Estimated by a model fitted to DFT

Boron on the hafnium site adjacent to yttrium on the hafnium site in monoclinic hafnium oxide was studied in ML-HSE, where its association energy for B_Hf⁻ + Y_Hf⁻ -> (B_Hf–Y_Hf)²⁻ (positive = bound) equals 0.28 eV.